At the ML-r²SCAN+rVV10 level, Ba₁₀Cs₂InNPt in No. 164 shows an unscreened plasma frequency of 1.4 eV.
At the ML-r²SCAN level, CuGaMg₁₄ in No. 115 shows an unscreened plasma frequency of 5.9 eV.
At the ML-r²SCAN+rVV10 level, Br₂Er₂N in No. 164 shows an unscreened plasma frequency of 3.0 eV.
According to ML-r²SCAN, SnYZn₁₄ in No. 38 has an unscreened plasma frequency of 5.2 eV.
At the ML-r²SCAN level, MgNi₆Rh in No. 12 shows an unscreened plasma frequency of 4.5 eV.
According to ML-r²SCAN, Ga₂Ni₁₀Sc₉Si in No. 164 has an unscreened plasma frequency of 3.3 eV.
At the ML-r²SCAN level, HfPRh₆Si₃ in No. 187 shows an unscreened plasma frequency of 3.0 eV.
According to ML-r²SCAN, Ca4In5Sn2 in P2/m has an unscreened plasma frequency of 4.5 eV.
According to ML-r²SCAN, Ga₂Ir₃O₁₅Ra₄ in No. 136 has an unscreened plasma frequency of 0.8 eV.
According to ML-r²SCAN, AgOPb₃ in No. 221 has an unscreened plasma frequency of 4.6 eV.
At the ML-r²SCAN level, Zr2V3Ge in P63/mmc shows a plasma energy ħω_p (r2SCAN) of 2.0 eV.
At the ML-r²SCAN level, As₃NNb₄ in No. 164 shows an unscreened plasma frequency of 2.8 eV.
At the ML-r²SCAN level, LaHfPd6 in Fm-3m shows an unscreened plasma frequency of 4.1 eV.
At the ML-r²SCAN level, CoHf₆Pt₂ in No. 38 shows an unscreened plasma frequency of 2.6 eV.
At the ML-r²SCAN level, CaFePtZn in No. 119 shows an unscreened plasma frequency of 3.9 eV.
According to ML-r²SCAN+rVV10, from the Fermi surface, NiPd₃Sn₈ in No. 187 has a ⟨ħω_p⟩ of 5.3 eV.